# Predictions of a model fitted to DFT for real and hypothetical materials (not first-principles results)

When a-Se$_{44}$Ge$_{37}$Si$_{19}$ is calculated with ML-r2SCAN+rVV10 (remark: a learned potential made the glass), the formation energy is -0.1 eV/atom.
We ran ML-r2SCAN+rVV10 on a-H$_{48}$C$_{31}$O$_{12}$Si$_{9}$ (ρ = 2.309 g/cm³) (remark: a learned potential made the glass) and found that its formation energy is -0.4 eV/atom.
When a-Si$_{0.25}$B$_{0.61}$N$_{0.14}$ (ρ = 1.791 g/cm³) is calculated with ML-r2SCAN+rVV10 (remark: a learned potential made the glass), the formation energy is 0.1 eV/atom.
We ran ML-r2SCAN+rVV10 on a-Hf$_{0.39}$Ba$_{0.34}$Si$_{0.27}$O$_{0.66}$N$_{0.66}$ (remark: a learned potential made the glass) and found that its formation energy is -2.4 eV/atom.
We ran ML-r2SCAN+rVV10 on a-Se$_{45}$N$_{41}$C$_{14}$ (ρ = 2.584 g/cm³) (remark: a learned potential made the glass) and found that its formation energy is 0.2 eV/atom.
When La$_{71}$Nb$_{21}$Au$_{8}$ amorphous alloy is calculated with ML-r2SCAN (remark: a learned potential made the glass), the formation energy is 0.0 eV/atom.
When a-Y$_{0.82}$Ta$_{0.18}$O$_{0.67}$N$_{0.67}$ is calculated with ML-r2SCAN+rVV10 (remark: a learned potential made the glass), the formation energy is -2.7 eV/atom.
We ran ML-r2SCAN+rVV10 on a-Si$_{0.08}$B$_{0.54}$C$_{0.38}$ (ρ = 2.475 g/cm³) (remark: a learned potential made the glass) and found that its formation energy is 0.3 eV/atom.
We ran ML-r2SCAN+rVV10 on amorphous Zr58N42 oxide (remark: a learned potential made the glass) and found that its formation energy is -2.8 eV/atom.
When Co$_{48}$P$_{28}$Zr$_{16}$B$_{8}$ amorphous alloy is calculated with ML-r2SCAN (remark: a learned potential made the glass), the formation energy is -0.5 eV/atom.
When Co$_{66}$B$_{27}$W$_{7}$ amorphous alloy is calculated with ML-r2SCAN (remark: a learned potential made the glass), the formation energy is 0.0 eV/atom.
When a-Te$_{36}$Sb$_{30}$S$_{23}$Si$_{11}$ is calculated with ML-r2SCAN+rVV10 (remark: a learned potential made the glass), the formation energy is -0.2 eV/atom.
We ran ML-r2SCAN+rVV10 on a-Al$_{2}$O$_{3}$-HfO$_{2}$-BaO (31.7 mol% HfO$_{2}$ and 9.5 mol% BaO, balance Al$_{2}$O$_{3}$) (remark: a learned potential made the glass) and found that its formation energy is -3.3 eV/atom.
We ran ML-r2SCAN+rVV10 on amorphous Nb$_{2}$O$_{5}$/SiO$_{2}$/Al$_{2}$O$_{3}$-doped HfO$_{2}$ (12.4 mol% Nb$_{2}$O$_{5}$, 7.1 mol% SiO$_{2}$ and 5.3 mol% Al$_{2}$O$_{3}$) (remark: a learned potential made the glass) and found that its formation energy is -3.4 eV/atom.
We ran ML-r2SCAN+rVV10 on a-ZrO$_{2}$-HfO$_{2}$-Al$_{2}$O$_{3}$-Ga$_{2}$O$_{3}$ (34.1 mol% HfO$_{2}$, 11.6 mol% Al$_{2}$O$_{3}$ and 10.4 mol% Ga$_{2}$O$_{3}$, balance ZrO$_{2}$) (remark: a learned potential made the glass) and found that its formation energy is -3.4 eV/atom.
When amorphous Zr-Si-O-N (cation ratio Zr:Si = 90:10, N/(N+O) = 0.5) is calculated with ML-r2SCAN+rVV10 (remark: a learned potential made the glass), the formation energy is -2.6 eV/atom.
We ran ML-r2SCAN+rVV10 on a-Si$_{68}$C$_{22}$Ba$_{10}$ (ρ = 1.820 g/cm³) (remark: a learned potential made the glass) and found that its formation energy is 0.1 eV/atom.
We ran ML-r2SCAN+rVV10 on amorphous S78Te17Y5 oxide (remark: a learned potential made the glass) and found that its formation energy is -1.7 eV/atom.
We ran ML-r2SCAN+rVV10 on amorphous Hf58Ti42 oxide (remark: a learned potential made the glass) and found that its formation energy is -3.6 eV/atom.
When amorphous P92B6Hf2 oxide is calculated with ML-r2SCAN+rVV10 (remark: a learned potential made the glass), the formation energy is -2.3 eV/atom.
When amorphous Ge9In11Te74Se6 is calculated with ML-r2SCAN+rVV10 (remark: a learned potential made the glass), the formation energy is 0.0 eV/atom.
When Ni$_{62}$Zr$_{22}$Co$_{16}$ amorphous alloy is calculated with ML-r2SCAN (remark: a learned potential made the glass), the formation energy is -0.2 eV/atom.
When a-SiO$_{2}$-SrO-Al$_{2}$O$_{3}$ (38.4 mol% SrO and 1 mol% Al$_{2}$O$_{3}$, balance SiO$_{2}$) is calculated with ML-r2SCAN+rVV10 (remark: a learned potential made the glass), the formation energy is -3.2 eV/atom.
We ran ML-r2SCAN+rVV10 on a-HfO$_{2}$-Y$_{2}$O$_{3}$-Nb$_{2}$O$_{5}$ (27.5 mol% Y$_{2}$O$_{3}$ and 13.4 mol% Nb$_{2}$O$_{5}$, balance HfO$_{2}$) (remark: a learned potential made the glass) and found that its formation energy is -3.6 eV/atom.
When a-Si$_{0.7}$Al$_{0.22}$Ba$_{0.08}$O$_{0.33}$N$_{0.99}$ is calculated with ML-r2SCAN+rVV10 (remark: a learned potential made the glass), the formation energy is -1.6 eV/atom.
We ran ML-r2SCAN on amorphous Zr78Ta15Co4W3 (remark: a learned potential made the glass) and found that its formation energy is 0.1 eV/atom.
When a-Zr$_{0.69}$Na$_{0.18}$Y$_{0.13}$O$_{1.01}$N$_{0.43}$ is calculated with ML-r2SCAN+rVV10 (remark: a learned potential made the glass), the formation energy is -2.9 eV/atom.
We ran ML-r2SCAN+rVV10 on a-Si$_{51}$H$_{43}$Fe$_{6}$ (ρ = 2.091 g/cm³) (remark: a learned potential made the glass) and found that its formation energy is 0.1 eV/atom.
We ran ML-r2SCAN on Co$_{70}$Ta$_{25}$Ge$_{5}$ amorphous alloy (remark: a learned potential made the glass) and found that its formation energy is 0.0 eV/atom.
When a-Al$_{2}$O$_{3}$-SiO$_{2}$-WO$_{3}$ (45.6 mol% SiO$_{2}$ and 7.4 mol% WO$_{3}$, balance Al$_{2}$O$_{3}$) is calculated with ML-r2SCAN+rVV10 (remark: a learned potential made the glass), the formation energy is -3.0 eV/atom.
We ran ML-r2SCAN on Ta$_{79}$B$_{21}$ amorphous alloy (remark: a learned potential made the glass) and found that its formation energy is -0.1 eV/atom.
When a-Ta$_{2}$O$_{5}$-TiO$_{2}$-GeO$_{2}$ (33.6 mol% TiO$_{2}$ and 26.6 mol% GeO$_{2}$, balance Ta$_{2}$O$_{5}$) is calculated with ML-r2SCAN+rVV10 (remark: a learned potential made the glass), the formation energy is -2.8 eV/atom.